Surrogate-model predictions

According to ML-HSE06, the Al_Zr-W_Zr pair in monoclinic ZrO2 (remark: shallow levels aren't counted) has a 0/-1 charge-state transition energy above the VBM of 3.8 eV.